Task: estimate the ML-r²SCAN+rVV10 result for a-Si₀.₁₉₆C₀.₈₀₄:H (49 at.% H, 2.378 g/cm3) (remark: a learned potential made the glass).
Answer: modulus of elasticity in tension 213 GPa

Task: estimate the ML-r²SCAN+rVV10 result for amorphous Si73C16H11 at 2.205 g/cm³ (remark: a learned potential made the glass).
Answer: modulus of elasticity in tension 112 GPa

Task: estimate the ML-r²SCAN+rVV10 result for a-AlLiLaOx (Al:Li:La = 51:30:19) (remark: a learned potential made the glass).
Answer: modulus of elasticity in tension 97 GPa

Q: What does ML-r²SCAN+rVV10 give for amorphous aluminum lanthanum oxide (Al₀.₉₂La₀.₀₈O₁.₅) (remark: a learned potential made the glass)?
A: The modulus of elasticity in tension is 144 GPa.